ordered GeSe0.5S0.5 in R3m, No. 160 was studied in ML-r²SCAN shifted to the HSE06 gap, where its ordinary index n_o at 589 nm (E ⊥ c) equals 3.53.

Within ML-r²SCAN, CaUMn4Pt2Rh2 in R-3m, No. 166 is found to have a maximum Drude plasma frequency of 3.07 eV.